Surrogate-model predictions

Within estimated r²SCAN+rVV10, P6422 TaSi2(10-10) on R-3m NaHoS2(10-14) (remark: this method failed a lab check: work of separation) is found to have a work of separation of 1.27 J/m².
Pm-3m KTaO3(110) on R-3m RbNdSe2(10-11) was studied in estimated r²SCAN+rVV10, where its work of separation equals 0.6 J/m².
CrB<sub>4</sub>(001)/Co<sub>2</sub>Si(001) was studied in estimated r²SCAN+rVV10, where its work of separation equals 4.03 J/m².
Within estimated r²SCAN+rVV10, hexagonal Co(10-11)/MgV<sub>2</sub>O<sub>6</sub>(001) (remark: this method failed a lab check: work of separation) is found to have a work of separation of 1.53 J/m².